Surrogate-model predictions for possibly hypothetical materials (not first-principles results)

Ba2IrAu intermetallic (P2_1/m, monoclinic)
functional: ML-DFT-r2SCAN
bulk modulus: 38.5 GPa